Estimates, from a fitted model

For each compound: ML-estimated band gap [eV]; ML-estimated tensile modulus [GPa]; ML-estimated T_m [kelvins]; ML-estimated mean atomic volume [Å³]; ML-estimated Debye temperature [K]
Cu0.6Zn0.4SiO3: 3.4 120 1483 11.2 502
Co(BrO3)2: 3.7 39 583 14.7 246
Pr(AlS2)3: 2.9 74 1483 21 341
LiGa0.8Al0.2Cl4: 6.0 18 506 25 200
Cu4Mg(SiS3)2: 2.7 90 1232 18.0 350
NdNAs: 0.8 120 1653 19.0 307
Er0.8Tm0.2HoO4 (I41/amd): 4.8 180 2204 12.9 395
Al2GeS: 1.8 90 1282 22 388